Calculated results with some random noise added

- diamond-cubic Ge (Fd-3m), Sb_Ge-H_i pair: approximate HSE06 binding energy (positive if they attract) (Sb_Ge(+1) + H_i(-1) → Sb_Ge–H_i(0)) 0.5 eV